Approximate values: calculated results with some random noise added.

The table lists the approximate r2SCAN migration barrier (in all three dimensions) for Br migration by the interstitial mechanism in BAs (F-43m, zinc-blende, charge +1) as about 1.44 eV.
For V_B–C_B in cubic BN, approximate r2SCAN gives the lowest energy found relative to the nearest pair (charge -2, 3.61 Å apart) as 0.44 eV.
Property: conduction offset (film less substrate); system: tetragonal Sr2ZnN2(001) grown on trigonal ZrS2(0001); approximate r²SCAN+rVV10 with HSE06 band edges value: 0.6 eV.
For reference, the approximate HSE06 migration barrier (in all three dimensions) for Ge migration by the vacancy mechanism in AlAs (F-43m, zinc-blende, on Al's site, paired with a vacancy of Al, charge -2) is 2.57 eV.
Modelling interstitial vanadium diffusion in β-Si3N4 (charge state +2, unpaired electrons: 3) with approximate HSE06, one finds that the migration barrier (along [0 0 1]) is about 0.8 eV.
Result for Pd migration by the vacancy mechanism in W (Im-3m, bcc, on W's site, paired with a vacancy of W), approximate r2SCAN level, activation energy of diffusion: 5.1 eV.
Approximate r²SCAN with HSE06 band edges puts the electron barrier for GdSi2 on β-Ga2O3(100) (remark: this method failed its lab check; 4f levels left out) at 0.25 eV.
Next is Ga on Hf's site next to interstitial H in HfZrO4 (Pc, an ordered alloy), where approximate HSE06 puts the transition level above valence band (0/-2) at 4.10 eV.
The predicted segregation energy from the bulk for the C dopant occupying Si site 3 in plane 1 of an amorphous Co0.50Si0.50 contact to Si (3 Co and 2 Si nearest neighbors, sample 4), using approximate HSE06 (VASP, unrelaxed, k points: 2), is about 0.8 eV.
Approximate HSE06 predicts the metastable transition level below conduction band (+6/+5) for H_i–C_O in orthorhombic HfO2 (Pca2_1, #29) (remark: C_O–H_i(+5) may not be converged) to be about 5.03 eV.
For O_i–Ge_Si in alpha-quartz SiO2 (P3_221, #154), the binding energy (positive if they attract) (between neutral defects) expected from approximate HSE06 is 0.5 eV.
In approximate dielectric-dependent hybrid+SOC, the hole barrier from the first layer into the second associated with the β-AlGaO3/β-Ga2O3 interface, pseudomorphic on β-Al0.5Ga1.5O3(−201) (remark: this method failed a lab check: barrier for holes) is -0.10 eV.
We consider Ge_Al–Ca_Al in sapphire (Al2O3), for which the approximate r2SCAN binding energy (positive if they attract) (Ca_Al(0) + Ge_Al(+1) → Ca_Al–Ge_Al(+1)) is about 0.33 eV.
The migration barrier (within the (0 0 1) plane) that approximate HSE06 assigns to Si_i migration in hexagonal BN (charge state 0, unpaired electrons: 2) is 0.22 eV.
Question: For Ga on Zn's site next to a vacancy of Zn in wurtzite ZnO (P63mc), what is the transition level above valence band (0/-1) in approximate r2SCAN? Answer: -0.10 eV.
For Si-terminated La2SiO5(010) (X1 oxyorthosilicate type) covered by Re(0001), the approximate r²SCAN+rVV10 with HSE06 band edges electron barrier is about 2.13 eV.
Using approximate HSE06, we find that the transition level below conduction band (-1/-2) for Ti_Al–C_O in alpha-Al2O3 (R-3c, #167) is about 1.4 eV.
With the approximate r²SCAN+rVV10 with HSE06 band edges functional, the valence offset (film less substrate) for tetragonal CdGeAs2(110) grown on orthorhombic BaMgF4(010) works out to about 5.20 eV.
